Properties predicted by machine learning for materials that may not exist (not calculations):

monolayer indium monoselenide in contact with nickel monoaluminide (110)
functional: ML-r²SCAN+rVV10
work of separation without relaxation: 0.4 J m-2